Estimated by a model fitted to DFT

At the estimated HSE06 level, a complex of a missing O atom and a Li interstitial in monoclinic HfO2 (space group P21/c) (remark: shallow levels aren't counted) shows a ε(+1/0) above the valence band maximum of 4.76 eV.
At the surrogate HSE06 level, a nearest-neighbor pair of Li at a Be site and an As_O substitution in wurtzite BeO shows a binding energy for As_O(+3) + Li_Be(+1) → As_O–Li_Be(+4) of 3.46 eV.